crystal, space group, case, functional, result
Sr2FeTaO6, "Fm-3m, No. 225", T = 300 K, ML-r²SCAN+U, lattice thermal conductivity without isotope scattering 5 W/(m K)
Sr6Ni5O15, P-1, at 300 K, ML-r²SCAN+U, lattice thermal conductivity without isotope scattering 2.1 W/(m K)
C8H19NO8, P-1, at 300 K, ML-r²SCAN+rVV10, lattice thermal conductivity without isotope scattering 1.6 W/(m K)
Ti2TePb2SO12, "P312, No. 149", -, ML-r²SCAN, "isotopically pure average lattice thermal conductivity at 300 K (r2SCAN, BTE) 1.8 W/(m K)"